Neural-network predictions for known or invented materials (not calculations).

Crystal & Method & Remark & Work of separation [J/m²] \\
\hline
Cmme Pb$_{2}$OClF(010)/Pnma germanium monosulfide (100) stack & ML-r²SCAN+rVV10 & this method failed a lab check & 0.25 \\
Fm$\bar{3}$m palladium(100)/C2/m Gd$_{3}$BiO$_{3}$(100) stack & ML-r²SCAN+rVV10 & this method failed a lab check & 2.43 \\